Output of a DFT surrogate for real and hypothetical materials (not first-principles results):

* melt-quenched amorphous tin aluminum germanium oxide (Sn0.65Al0.28Ge0.07O1.86): ML-r2SCAN (remark: a learned potential made the glass) static k value 12.9
* melt-quenched amorphous La-Pb-Y-O (cation ratio La:Pb:Y = 79:11:10): ML-r2SCAN (remark: a learned potential made the glass) static k value 25.3
* melt-quenched amorphous hafnium phosphorus zirconium oxide (Hf0.65P0.29Zr0.06O2.145): ML-r2SCAN (remark: a learned potential made the glass) static k value 12.6
* melt-quenched amorphous Sc26.5Zr12.6B2.9O34.7N23.2: ML-r2SCAN (remark: a learned potential made the glass) static k value 24.3
* amorphous Ti84Hf11Zr5 oxide: ML-r2SCAN (remark: a learned potential made the glass) static k value 29.8
* amorphous Sb61W31Ti8 oxide: ML-r2SCAN (remark: a learned potential made the glass) static k value 16.0
* amorphous Si64Ge22Mg14 oxide: ML-r2SCAN (remark: a learned potential made the glass) static k value 5.08
* amorphous As51Hf33Pb16 oxide: ML-r2SCAN (remark: a learned potential made the glass) static k value 12.6
* melt-quenched amorphous tantalum germanium lanthanum silicon oxide (Ta0.41Ge0.37La0.13Si0.09O2.14): ML-r2SCAN (remark: a learned potential made the glass) static k value 12.4
* melt-quenched amorphous Ta-C-N (7 at.% C and 5 at.% N, balance Ta, 2.417 g/cm3): ML-r2SCAN (remark: a learned potential made the glass) static k value 17.5
* amorphous Si56Mn44 oxynitride with 60% N: ML-r2SCAN (remark: a learned potential made the glass) static k value 12.0
* amorphous In76N12Zn12 oxide: ML-r2SCAN (remark: a learned potential made the glass) static k value 15.7
* melt-quenched amorphous boron aluminum magnesium phosphorus oxide (B0.57Al0.33Mg0.07P0.03O1.495): ML-r2SCAN (remark: a learned potential made the glass) static k value 5.21
* melt-quenched amorphous Te-Ge-As (36 at.% Ge and 10 at.% As, balance Te): ML-r2SCAN (remark: a learned potential made the glass) static k value 25.9
* melt-quenched amorphous Se-As-Ge-S (22 at.% As, 4 at.% Ge and 3 at.% S, balance Se): ML-r2SCAN (remark: a learned potential made the glass) static k value 9.5
* amorphous Hf66Sr20Al14 oxide: ML-r2SCAN (remark: a learned potential made the glass) static k value 15.9
* amorphous Ni52Al48 oxide: ML-r2SCAN (remark: a learned potential made the glass) static k value 10.3
* amorphous Si53Zr47 oxynitride with 50% N: ML-r2SCAN (remark: a learned potential made the glass) static k value 15.7
* amorphous In93Mg7 oxide: ML-r2SCAN (remark: a learned potential made the glass) static k value 15.7
* amorphous Si44Se29Sb27: ML-r2SCAN (remark: a learned potential made the glass) static k value 15.0
* melt-quenched amorphous Si-Ge-Sb (14 at.% Ge and 4 at.% Sb, balance Si): ML-r2SCAN (remark: a learned potential made the glass) static k value 15.6
* amorphous As31Te23Se46: ML-r2SCAN (remark: a learned potential made the glass) static k value 15.5
* amorphous Si61Ta39 oxide: ML-r2SCAN (remark: a learned potential made the glass) static k value 7.47
* melt-quenched amorphous niobium silicon strontium oxide (Nb0.73Si0.2Sr0.07O2.295): ML-r2SCAN (remark: a learned potential made the glass) static k value 16.8